Please note that all values here are machine-learned estimates of the indicated method's results, not actual calculations or measurements. Some random noise has been added.

The ML-r²SCAN value of the best-site segregation energy for an interstitial Mo atom at an interface site in the ErSi/Ge(110) stack (remark: an idealized interface) is -2.84 eV.
The ML-HSE value of the pairing energy (neutral pair from neutral constituents, isolated defects minus complex) for a vacancy of La next to Ni on La's site in hexagonal La2O3 (P-3m1) is -0.5 eV.
For Ag(111) on Fe2P-structured Pd₂Si(112̄1) with Si at a coverage of 0.47 ML trapped beneath the film (remark: not checked against measurements), the relaxed interfacial work of separation at the ML-r²SCAN level of theory is 1.27 J/m^2.
What does ML-HSE give for the binding energy (cost of moving the two defects far apart, all species neutral) of an extra Ti atom on the monolayer next to an adsorbed F atom in monolayer MoSe₂? 4.1 eV.
As for N at an interstitial site at the junction of LaNi₃ and Si(111) (remark: an idealized interface), the segregation energy (negative when the best interface site is more stable than a site inside the semiconductor) with ML-r²SCAN comes out at about -1.84 eV.
Note on Cr on Ge's site next to Ga on Ge's site in diamond-cubic Ge (Fd-3m): Eb (energy released on pairing) for neutral pair from neutral constituents with ML-HSE is -0.2 eV.
If you need the interfacial work of separation (both surfaces relaxed, impurity retained by the one that binds it more strongly) for the TiN(001)-on-Ti-terminated aluminium diboride-structured TiB₂(0001) interface carrying 9.5e14 atoms/cm² of C (remark: not checked against measurements), ML-r²SCAN gives 1.8 J/m^2.
Within ML-r²SCAN, the interfacial dopant segregation energy for Ni₂Si (Co2Si type) on SiGe(110) with B on a host lattice site at the interface (remark: an idealized interface) comes to about -0.7 eV.
ML-HSE puts the binding energy for neutral pair from neutral constituents (positive = bound) for a Se-on-O substitution complexed with a vanadium-on-Ti substitution in anatase TiO<sub>2</sub> (I4<sub>1</sub>/amd, #141) at 0.08 eV.
If you need the interstitial binding energy (relative to the existing neutral cluster and a distant neutral interstitial, positive if bound) for diamond cubic Si (Fd-3m, #227) containing one Zr atom in an interstitial position attached to a complex of one vacancy and three As on adjoining lattice sites, ML-HSE gives 2.1 eV.
The entry for an interface holding S at 1.33 monolayer coverage between K(110) and rock salt-structured MgO(110) (remark: this method failed a lab check: a work of adhesion's change between two substrates) records the ML-r2SCAN+rVV10 impurity-modified work of separation as 0.5 J/m^2.
This section concerns the S-on-Ge substitution at an interface site in the Tl/Ge(001) stack (remark: an idealized interface), whose interfacial dopant segregation energy in ML-r²SCAN is -2.3 eV.
The ML-HSE value of the binding energy (positive if they attract) (between neutral defects) for the Zn–W complex (Zn_i–W_i) in rutile tin(IV) oxide is about -0.8 eV.
